Predictions of a model fitted to DFT for possibly hypothetical materials (not first-principles results).

When Fm-3m Pd(111) on P21 HfZrO4(001) [ferroelectric hafnia (100)] is calculated with ML-r²SCAN+rVV10, the minimum distance across the interface d$_{min}$ is 2.10 Å.

We ran ML-r²SCAN+rVV10 on KF(100) on an InSe(0001) [P6$_{3}$/mmc] substrate and found that its minimum distance across the interface d$_{min}$ is 3.38 Å.

We ran ML-r²SCAN+rVV10 on Cmcm ZrGe2(010) on R-3c Al2O3(01-12), fit 2 and found that its minimum distance across the interface d$_{min}$ is 2.19 Å.

We ran ML-r²SCAN+rVV10 on SrNbO$_{3}$(100) on a TiC(100) substrate and found that its minimum distance across the interface d$_{min}$ is 2.17 Å.

We ran ML-r²SCAN+rVV10 on Pnnm OsAs2(001) on Aea2 Si2CN4(100) and found that its minimum distance across the interface d$_{min}$ is 1.95 Å.

When Fe$_{3}$Si(110) on a LuTaO$_{4}$(010) substrate is calculated with ML-r²SCAN+rVV10, the minimum distance across the interface d$_{min}$ is 1.97 Å.

When F-43m ZrCoBi(100) on P63/mmc MoTe2(0001) is calculated with ML-r²SCAN+rVV10, the minimum distance across the interface d$_{min}$ is 2.50 Å.

When TbAs(100) on a hexagonal Si$_{3}$N$_{4}$(10-10) substrate is calculated with ML-r²SCAN+rVV10, the minimum distance across the interface d$_{min}$ is 2.25 Å.

When Pd(110) on a Sr$_{3}$GeO(010) substrate is calculated with ML-r²SCAN+rVV10, the minimum distance across the interface d$_{min}$ is 2.17 Å.

We ran ML-r²SCAN+rVV10 on CaF$_{2}$(110) on a MnPS$_{3}$(001) substrate and found that its minimum distance across the interface d$_{min}$ is 3.13 Å.

When HoTe(100) on a GaP(111)B substrate is calculated with ML-r²SCAN+rVV10, the minimum distance across the interface d$_{min}$ is 2.67 Å.

We ran ML-r²SCAN+rVV10 on La$_{2}$SiO$_{5}$(100) on a BeO(10-10) substrate and found that its minimum distance across the interface d$_{min}$ is 1.66 Å.

We ran ML-r²SCAN+rVV10 on Pmc21 InGaN2(010) [wurtzite (10-10)] on Fm-3m KF(100) and found that its minimum distance across the interface d$_{min}$ is 2.18 Å.

We ran ML-r²SCAN+rVV10 on Fm-3m PbF2(110) on C2/c LaNbO4(010) and found that its minimum distance across the interface d$_{min}$ is 2.39 Å.

We ran ML-r²SCAN+rVV10 on Mo$_{3}$Ge(100) on a SrSe(100) substrate and found that its minimum distance across the interface d$_{min}$ is 2.70 Å.

When ZrSi$_{2}$(010) on an Y$_{3}$Al$_{5}$O$_{12}$(110) substrate is calculated with ML-r²SCAN+rVV10, the minimum distance across the interface d$_{min}$ is 2.01 Å.

When ThCu$_{2}$P$_{2}$(0001) on a Ca$_{2}$Si(001) substrate is calculated with ML-r²SCAN+rVV10, the minimum distance across the interface d$_{min}$ is 2.38 Å.

When Ag(111) on a VP(10-10) substrate is calculated with ML-r²SCAN+rVV10, the minimum distance across the interface d$_{min}$ is 2.45 Å.

We ran ML-r²SCAN+rVV10 on Fm-3m Ar(111) on I-4 Ni3P(110) and found that its minimum distance across the interface d$_{min}$ is 3.35 Å.

When P-3m1 Ta2C(0001) on P4/nmm LaOBr(001) is calculated with ML-r²SCAN+rVV10, the minimum distance across the interface d$_{min}$ is 2.71 Å.

We ran ML-r²SCAN+rVV10 on Fm-3m Al(111) on Fddd RuGa2(001) and found that its minimum distance across the interface d$_{min}$ is 2.51 Å.

We ran ML-r²SCAN+rVV10 on fcc Co(110) on a SrS(100) substrate and found that its minimum distance across the interface d$_{min}$ is 2.41 Å.

When NaBr(100) on a BaMg$_{2}$Sb$_{2}$(0001) substrate is calculated with ML-r²SCAN+rVV10, the minimum distance across the interface d$_{min}$ is 2.77 Å.

We ran ML-r²SCAN+rVV10 on PrBr$_{3}$(10-10) on a LaLuO$_{3}$(001) substrate and found that its minimum distance across the interface d$_{min}$ is 2.26 Å.